{"formula": "amorphous Cu43Ni51B6", "xc": "ML-r2SCAN", "remark": "a learned potential made the glass", "mean coordination": 12.1}
{"formula": "Ga–Ge–Te–Se glass (14 at.% Ga, 13 at.% Ge, 46 at.% Te and 27 at.% Se)", "xc": "ML-r²SCAN+rVV10", "remark": "a learned potential made the glass", "mean coordination": 2.7}
{"formula": "Ge–Sb–Se glass (12 at.% Ge, 14 at.% Sb and 74 at.% Se)", "xc": "ML-r²SCAN+rVV10", "remark": "a learned potential made the glass", "mean coordination": 2.4}
{"formula": "Zr–B–P glass (20 at.% Zr, 47 at.% B and 33 at.% P)", "xc": "ML-r2SCAN", "remark": "a learned potential made the glass", "mean coordination": 7.3}
{"formula": "Sb–B–Se–S glass (50 at.% Sb, 10 at.% B, 36 at.% Se and 4 at.% S)", "xc": "ML-r²SCAN+rVV10", "remark": "a learned potential made the glass", "mean coordination": 2.9}
{"formula": "Y–Si–B glass (43 at.% Y, 10 at.% Si and 47 at.% B, density 2.382 g/cm³)", "xc": "ML-r²SCAN+rVV10", "remark": "a learned potential made the glass; the potential biases the coordination", "mean coordination": 6.8}
{"formula": "glassy Nb–W (62 at.% Nb and 38 at.% W)", "xc": "ML-r2SCAN", "remark": "a learned potential made the glass", "mean coordination": 12.8}
{"formula": "Si0.452B0.298N0.25:H glass (16 at.% H, density 1.911 g/cm³)", "xc": "ML-r²SCAN+rVV10", "remark": "a learned potential made the glass; the potential biases the coordination", "mean coordination": 3.7}